# A fitted model's guesses for possibly hypothetical materials (not first-principles results)

With ML-r2SCAN, we obtain for ZrMoAl (R-3m) a plasma energy of 3.2 eV.